# A fitted model's guesses for materials that may not exist

Calculations on MnGaTeO6 [P321] with ML-HSE06 yield a Δn of 0.120. With ML-HSE06, we obtain for Zn2Ge3O8 [C2/m] a Δn of 0.081. With ML-r²SCAN, we obtain for MgTa2O6 (magnesium ditantalate) [C2221] a Δn of 0.087. With ML-HSE06, we obtain for Sr3Co3Ag2Hg2F30 [Cc] a Δn of 0.204.